Estimated by a model fitted to DFT

compound & system & functional & binding energy (positive if they attract) (Ba_Hf(0) + Mn_Hf(0) → Ba_Hf–Mn_Hf(0)) [eV] \\
\hline
monoclinic HfO2 & Ba_Hf-Mn_Hf pair & ML-HSE06 & 1.22 \\